According to ML-HSE06, monoclinic Si4Ge3TeS12 (space group P21/c, no. 14) has a refractive index of 2.23. According to ML-HSE06, MgTa4O8 (space group C2) has a refractive index of 2.62.